Machine-learning estimates, not calculations

[ML-HSE06] diamond cubic Si, substitutional S impurity adjacent to a Cr interstitial defect: binding energy ((S_Si-Crᵢ)× formed from S_Si× + Crᵢ×, isolated defects minus complex) = 1.4 eV
[ML-HSE06] 4H-SiC, B substitutional on C adjacent to a Na interstitial defect: binding energy (neutral pair from neutral constituents, isolated defects minus complex) = 3.39 eV